At the ML-DFT-r2SCAN level, the cubic LuCo$_{3}$ (100) surface (space group Pm$\bar{3}$m, #221) shows an E$_{vac}$ − E$_{F}$ of 3.73 eV.

At the ML-DFT-r2SCAN level, the tetragonal Pd$_{5}$SnSb (001) surface (space group P4/mmm, #123) shows an E$_{vac}$ − E$_{F}$ of 4.83 eV.

At the ML-DFT-r2SCAN level, the rhombohedral LaPd$_{3}$Au$_{9}$ (01$\bar{1}$2) surface (space group R3, #146) shows an E$_{vac}$ − E$_{F}$ of 4.68 eV.

According to ML-DFT-r2SCAN, the cubic SrCu$_{13}$ (210) surface (space group Fm$\bar{3}$c, #226) has an E$_{vac}$ − E$_{F}$ of 3.89 eV.